Zr3Ti4N in No. 166 by ML-DFT (r2SCAN) => average interband ε₂ between 800 and 2500 nm 45
Ru3PdAs4 in No. 6 by ML-DFT (r2SCAN) => average interband ε₂ between 800 and 2500 nm 24
InZrSr2 in No. 123 by ML-DFT (r2SCAN) => average interband ε₂ between 800 and 2500 nm 30
MnV2B2RuRh2 in No. 81 by ML-DFT (r2SCAN) => average interband ε₂ between 800 and 2500 nm 48
Al3Pt8Zn in R3m by ML-DFT (r2SCAN) => average interband ε₂ between 800 and 2500 nm 40
Ag6Zn5TaMg3 in No. 148 by ML-DFT (r2SCAN) => average interband ε₂ between 800 and 2500 nm 55
Al16Ru7Sc6 in No. 225 by ML-DFT (r2SCAN) => average interband ε₂ between 800 and 2500 nm 44
AuAgLa2P2 in No. 187 by ML-DFT (r2SCAN) => average interband ε₂ between 800 and 2500 nm 9
ZrY3Sb5 in No. 193 by ML-r²SCAN+rVV10 => average interband ε₂ between 800 and 2500 nm 23
PdCa2Sb in No. 38 by ML-DFT (r2SCAN) => average interband ε₂ between 800 and 2500 nm 10
Y6AgAu5Se7 in R-3m by ML-r²SCAN+rVV10 => average interband ε₂ between 800 and 2500 nm 14
Ga8Pd4Ho in No. 139 by ML-DFT (r2SCAN) => average interband ε₂ between 800 and 2500 nm 43
Nb3Rh4 in P-3m1 by ML-r²SCAN+rVV10 => average interband ε₂ between 800 and 2500 nm 58
V2Ti5Ta3Mg10 in No. 123 by ML-DFT (r2SCAN) => average interband ε₂ between 800 and 2500 nm 44
V5H2F6 in No. 10 by ML-DFT (r2SCAN) => average interband ε₂ between 800 and 2500 nm 3
SnAl3Pd4La2 in No. 115 by ML-DFT (r2SCAN) => average interband ε₂ between 800 and 2500 nm 40